* La4PtAg (space group F-43m): ML-r2SCAN meta-GGA mean interband ε2 from 800 to 2500 nm 55
* NbS (space group Pnma): ML-r2SCAN meta-GGA mean interband ε2 from 800 to 2500 nm 32
* BaPtPd6 (space group P4/mmm): ML-r2SCAN meta-GGA mean interband ε2 from 800 to 2500 nm 43
* Ca2Te3CuZr4 (space group P-4m2): ML-r2SCAN meta-GGA mean interband ε2 from 800 to 2500 nm 20
* LaNSi3 (space group P63/mmc): ML-r2SCAN meta-GGA mean interband ε2 from 800 to 2500 nm 19
* BaCaHfBi4As2 (space group C2/m): ML-r2SCAN+rVV10 mean interband ε2 from 800 to 2500 nm 23
* LaSnAl (space group I4/mmm): ML-r2SCAN+rVV10 mean interband ε2 from 800 to 2500 nm 29
* FePdP (space group Pnma): ML-r2SCAN meta-GGA mean interband ε2 from 800 to 2500 nm 34
* Sc15In19GaAg4 (space group P4/mmm): ML-r2SCAN meta-GGA mean interband ε2 from 800 to 2500 nm 39
* TbRh2Ge2 (space group I4/mmm): ML-r2SCAN meta-GGA mean interband ε2 from 800 to 2500 nm 31
* RuCoCuZn (space group F-43m): ML-r2SCAN meta-GGA mean interband ε2 from 800 to 2500 nm 48
* CaMg2Ga2Si2 (space group R-3m): ML-r2SCAN meta-GGA mean interband ε2 from 800 to 2500 nm 11